Mn in Au at 750 K; ML-r²SCAN; free energy of segregation to grain boundaries -0.05 eV
Rh solute in Co at 650 K; ML-r²SCAN; free energy of segregation to grain boundaries -0.23 eV
Se solute in Al at 850 K; ML-r²SCAN; free energy of segregation to grain boundaries -0.87 eV
Nb in Mo at 900 K; ML-r²SCAN; free energy of segregation to grain boundaries -0.11 eV
Re solute in Cu at 700 K; ML-r²SCAN; free energy of segregation to grain boundaries -0.26 eV
Hf solute in Pt at 400 K; ML-r²SCAN; free energy of segregation to grain boundaries -0.11 eV
Mg solute in Al at 450 K; ML-r²SCAN; free energy of segregation to grain boundaries -0.34 eV
In-doped hcp-Co at 900 K; ML-r²SCAN; free energy of segregation to grain boundaries -0.58 eV
I solute in Ni at 550 K; ML-r²SCAN; free energy of segregation to grain boundaries -1.33 eV
Ge solute in W at 900 K; ML-r²SCAN; free energy of segregation to grain boundaries -1.47 eV
Br solute in Ti at 550 K; ML-r²SCAN; free energy of segregation to grain boundaries -0.55 eV
Ta in Rh at 750 K; ML-r²SCAN; free energy of segregation to grain boundaries -0.18 eV
P-doped hcp-Co at 600 K; ML-r²SCAN; free energy of segregation to grain boundaries -0.79 eV
Pt solute in Al at 500 K; ML-r²SCAN; free energy of segregation to grain boundaries -0.57 eV
Sc solute in Co at 600 K; ML-r²SCAN; free energy of segregation to grain boundaries -0.80 eV
Ga solute in Pd at 600 K; ML-r²SCAN; free energy of segregation to grain boundaries -0.25 eV
Sc solute in Pt at 800 K; ML-r²SCAN; free energy of segregation to grain boundaries -0.12 eV
Bi solute in Cu at 450 K; ML-r²SCAN; free energy of segregation to grain boundaries -1.05 eV
Ti solute in Cu at 500 K; ML-r²SCAN; free energy of segregation to grain boundaries -0.45 eV
Tc in Au at 650 K; ML-r²SCAN; free energy of segregation to grain boundaries -0.10 eV
Pt solute in W at 900 K; ML-r²SCAN; free energy of segregation to grain boundaries -1.70 eV
Ga solute in Pd at 850 K; ML-r²SCAN; free energy of segregation to grain boundaries -0.25 eV
H solute in Au at 600 K; ML-r²SCAN; free energy of segregation to grain boundaries -0.13 eV
Hf in hcp Co at 550 K; ML-r²SCAN; free energy of segregation to grain boundaries -0.68 eV
Au in Ta at 900 K; ML-r²SCAN; free energy of segregation to grain boundaries -0.52 eV
Ba solute in Ru at 500 K; ML-r²SCAN; free energy of segregation to grain boundaries -1.94 eV
Sr solute in Ru at 550 K; ML-r²SCAN; free energy of segregation to grain boundaries -1.68 eV
Au solute in Cu at 900 K; ML-r²SCAN; free energy of segregation to grain boundaries -0.32 eV
Ga-doped hcp-Co at 600 K; ML-r²SCAN; free energy of segregation to grain boundaries -0.17 eV
H solute in Cu at 900 K; ML-r²SCAN; free energy of segregation to grain boundaries -0.19 eV
Ge in Cu at 550 K; ML-r²SCAN; free energy of segregation to grain boundaries -0.39 eV
Al solute in Pd at 600 K; ML-r²SCAN; free energy of segregation to grain boundaries -0.17 eV